Machine-learning estimates, not calculations

crystal & theory & remark & result \\
\hline
Co(100) [Fm3̄m]/CsS(010) [Immm] & ML-predicted r²SCAN+rVV10 & this method failed a lab check: work of separation & interface separation energy 1.14 J/m² \\
NiTe₂(0001) [P3̄m1]/Sr₂Sn(001) [Pnma] & ML-predicted r²SCAN+rVV10 & this method failed a lab check: work of separation & interface separation energy 1.15 J/m² \\
SrHBr(001) [P4/nmm]/MoSe₂(0001) [P6₃/mmc] & ML-predicted r²SCAN+rVV10 & - & interface separation energy 0.22 J/m² \\
P63/mmc Sc2O2S(0001) on P63mc BeO(0001)A & ML-predicted r²SCAN+rVV10 & - & interface separation energy 1.07 J/m² \\
ZrAl₃(101) [I4/mmm]/TmTl(100) [Pm3̄m] & ML-predicted r²SCAN+rVV10 & - & interface separation energy 2.64 J/m² \\
P3121 GeO2(10-10) on P42/mnm ZnF2(110) & ML-predicted r²SCAN+rVV10 & - & interface separation energy 1.61 J/m² \\
Nb₄O₅(100) [P4₂/nmc]/Ir₂P(110) [Fm3̄m] & ML-predicted r²SCAN+rVV10 & - & interface separation energy 3.88 J/m² \\
Sr(111)/CaMoO₄(001) stack & ML-predicted r²SCAN+rVV10 & this method failed a lab check: a work of adhesion's change between two substrates & work of interfacial separation per unit area 1.14 J/m² \\
LiPd(101̄1) [P6̄m2]/MgGeO₃(110) [C2/c] & ML-predicted r²SCAN+rVV10 & this method failed a lab check: work of separation & interface separation energy 1.27 J/m² \\
CoGa(110) [Pm3̄m]/PtSb(101̄1) [P6₃/mmc] & ML-predicted r²SCAN+rVV10 & - & interface separation energy 2.27 J/m² \\
Pt(111)/MoB₂(011̄2) stack & ML-predicted r²SCAN+rVV10 & this method has passed no lab check, and failed one on pairs that react & work of interfacial separation per unit area 4.08 J/m² \\
YPd₃(100) [Pm3̄m]/SrBi₂Ta₂O₉(100) [Cmc2₁] & ML-predicted r²SCAN+rVV10 & this method failed a lab check: work of separation & interface separation energy 2.69 J/m² \\
PrCd(100) [Pm3̄m]/NiSb(101̄1) [P6₃/mmc] & ML-predicted r²SCAN+rVV10 & - & interface separation energy 3.08 J/m² \\
Se(101̄0) [P3₁21]/ZnV₂O₆(101̄) [C2/m] & ML-predicted r²SCAN+rVV10 & - & interface separation energy 0.25 J/m² \\
ScAl₃(100) [Pm3̄m]/NiMnSb(110) [F4̄3m] & ML-predicted r²SCAN+rVV10 & - & interface separation energy 2.4 J/m² \\
Fm-3m LaBi(100) on I4/mcm Mo5Si3(110) & ML-predicted r²SCAN+rVV10 & - & interface separation energy 1.84 J/m² \\